# Surrogate-model predictions for real and hypothetical materials (not first-principles results)

Compound & Symmetry & Case & Functional & Remark & Result \\
\hline
rhombohedral AgMn$_3$Sn$_2$O$_8$ & R3m & - & ML-HSE06 & - & estimated band gap 0.43 eV \\
Al$_{0.6875}$Ga$_{0.3125}$As$_{0.5625}$Sb$_{0.4375}$/Al$_{0.625}$Ga$_{0.375}$As$_{0.4375}$Sb$_{0.5625}$ heterojunction (substrate: InP(001)) & - & - & ML-HSE06 + SOC & this method failed a lab check & electron barrier from the first layer into the second 0.07 eV \\
triclinic LHO & P-1 & - & ML-HSE06 & without LO-TO splitting & highest zone-center phonon frequency 763 cm⁻¹ \\
monoclinic Gd$_2$O(SiN$_2$)$_2$ & C2/c & (20-1) slab, from the bulk band edges & ML-HSE06 & - & ionization potential 5.43 eV \\
Al3Ag on amorphous Al2O3 & - & - & ML-r2SCAN & a learned potential made the glass; this method failed a lab check & effective work function 3.61 eV \\
a-La$_{0.41}$Al$_{0.4}$Ge$_{0.11}$Sr$_{0.08}$O$_x$ & - & - & ML-r2SCAN & a learned potential made the glass & estimated gap with tail states 4.05 eV \\
orthorhombic magnesium tin nitride & Pna2$_1$ & vacancy on the Mg sublattice (V$_{\mathrm{Mg}}$) & ML-HSE06 & further charges may be stable & transition level above valence band (+1/0) 1.18 eV \\
orthorhombic Y$_3$Cr$_2$IrPt$_{13}$ & Cmm2 & - & ML-r2SCAN, quasi-harmonic to first order & - & mean linear thermal expansion at 300 K by r2SCAN 9.2 10⁻⁶/K \\
Fe$_3$Si/β-Ga$_2$O$_3$(-201) & - & - & ML-r2SCAN with HSE06 band edges & this method failed a lab check & electron barrier 0.08 eV \\
monoclinic Nb$_9$V$_6$Cu$_3$O$_{22}$ & C2/m & T = 300 K & ML-r2SCAN+U & - & isotopically pure lattice thermal conductivity 6.7 W/(m K) \\
DyH$_2$(111) grown on AuSn(10-10) & - & - & ML-r2SCAN+rVV10 & this method failed a lab check & work of separation 1.50 J/m² \\
cubic CsPbBr$_3$(110)/AgInO$_2$(01-12) heterostructure, coincidence cell 2 & - & - & ML-r2SCAN+rVV10 with HSE06 band edges & - & valence offset (film less substrate) 1.16 eV \\
amorphous Si65Y26Al9 oxynitride with 6% N & - & - & ML-r2SCAN & a learned potential made the glass & estimated gap with tail states 4.19 eV \\
trigonal CaLaAlSnPd$_4$ & P3m1 & - & ML-r2SCAN & - & formation energy -0.82 eV per atom \\
tetragonal SrMg$_2$ZnGa & I4mm & - & ML-r2SCAN & - & estimated band gap 0.00 eV \\
monoclinic Pd$_8$Pt$_2$Cu & C2/m & - & ML-r2SCAN & - & plasma frequency 4.35 eV \\
BaZr on amorphous HfSiO4 & - & - & ML-r2SCAN & a learned potential made the glass & unrelaxed work of separation 2.39 J/m² \\
orthorhombic HfPtBe & Cmcm & - & ML-r2SCAN & - & resistivity at 300 K 24.1 μΩ cm \\
rhombohedral Na$_2$Nb$_3$Se$_6$ & R32 & - & ML-r2SCAN & - & shear modulus 32.3 GPa \\
Al$_{0.4375}$In$_{0.5625}$P/Ga$_{0.125}$Al$_{0.875}$As heterojunction (substrate: Si$_{0.25}$Ge$_{0.75}$(001)) & - & - & ML-HSE06 + SOC & this method failed a lab check & hole barrier from the first layer into the second -0.21 eV \\
orthorhombic RhTiC & Fdd2 & (010) slab & an ML model of the study of adsorption in HSE06+D4 (starting from r2SCAN's structures) & - & adsorption energy of S by HSE06+D4 -2.42 eV \\
single-layer ZrS$_3$ contacted by Ag(100) & - & - & ML-r2SCAN+rVV10 & - & unrelaxed work of separation 0.77 J/m² \\
La2W2O7 & I41/a & - & ML-r2SCAN+U & without LO-TO splitting & highest zone-center phonon frequency 705 cm⁻¹ \\
orthorhombic Zn$_2$AlPTe$_2$ & Cmc2$_1$ & - & ML-r2SCAN & - & mean linear thermal expansion at 300 K 7.6 ppm/K \\